Formula	Space group	Theory	Result
rhombohedral Y$_2$Al$_3$VPd	#148	ML-r2SCAN meta-GGA	interband ε2 (2 eV) 21
triclinic C$_{30}$H$_{36}$Te$_4$	#2	ML-r²SCAN+rVV10 shifted to the HSE06 gap	refractive index at 589 nm 2.2